| Compound | Space group | Method | Result |
|---|---|---|---|
| K3LaAs2O6 | P-3m1 | ML-DFT (r2SCAN) | effective mass (holes) 2.05 m_0 |
| Ca3Zn3Sb4 | I-43d | ML-DFT (r2SCAN) | effective mass (holes) 0.39 m_0 |
| O$_{11}$Zr$_6$ | Pmm2, #25 | ML-r2SCAN, averaged at 300 K, over all directions | ⟨m$_h$*⟩ 1.34 m_0 |
| Mo$_4$PH$_{16}$C$_{12}$N$_3$O$_3$ | P-1, #2 | ML-r2SCAN+rVV10 | effective mass (holes) 12.0 m_0 |
| AcBaNbO$_6$Sr | P222, #16 | ML-DFT (r2SCAN) | effective mass (holes) 3.9 m_0 |
| MnO$_8$Te$_3$ | C2/c, #15 | ML-DFT (r2SCAN) | effective mass (holes) 12.1 m_0 |
| Cl$_5$FeMg | C2/c, #15 | ML-r2SCAN+U+rVV10 | effective mass (holes) 4.3 m_0 |
| B$_4$CaF$_2$O$_6$ | P-1, #2 | ML-DFT (r2SCAN) | effective mass (holes) 9.4 m_0 |
| LaTaSeO6 | P-31c | ML-r2SCAN+U | effective mass (holes) 2.48 m_0 |
| C4H9CaCl2N3O11 | P-1 | ML-r2SCAN+rVV10 | effective mass (holes) 14.8 m_0 |
| BCsF$_4$ | P2$_1$, #4 | ML-DFT (r2SCAN) | effective mass (holes) 28.5 m_0 |
| GdH$_3$Lu$_2$O$_3$ | I-4m2, #119 | ML-DFT (r2SCAN) | effective mass (holes) 1.08 m_0 |
| Na4NbO4 | P2/c | ML-r2SCAN+U | effective mass (holes) 4.2 m_0 |
| Cl$_6$CuOs | R-3, #148 | ML-r2SCAN+U | effective mass (holes) 3.3 m_0 |
| SrMn(NbO4)2 | C2/m | ML-r2SCAN+U | effective mass (holes) 3.15 m_0 |
| Be$_2$CsRbSe$_8$Zn$_4$ | P-1, #2 | ML-DFT (r2SCAN) | effective mass (holes) 1.29 m_0 |
| O$_5$STi | C2/c, #15 | ML-DFT (r2SCAN) | effective mass (holes) 3.6 m_0 |
| Cs$_9$Nb$_6$O$_{25}$Sc$_3$Sn | P-1, #2 | ML-DFT (r2SCAN) | effective mass (holes) 13.0 m_0 |
| As$_2$H$_2$O$_7$Sr | C2/c, #15 | ML-DFT (r2SCAN) | effective mass (holes) 9.9 m_0 |
| LaS$_5$SiY | R3m, #160 | ML-r2SCAN+rVV10 | effective mass (holes) 1.22 m_0 |
| C$_{17}$H$_{16}$O$_3$S | P-1, #2 | ML-r2SCAN+rVV10 | effective mass (holes) 10.1 m_0 |
| C11Cl14N2O | C2/c | ML-r2SCAN+rVV10 | effective mass (holes) 8.4 m_0 |
| ScAl8B5O15F12 | P-1 | ML-DFT (r2SCAN) | effective mass (holes) 9.5 m_0 |
| ZnFeCrO5 | P21/c | ML-r2SCAN+U | effective mass (holes) 6.1 m_0 |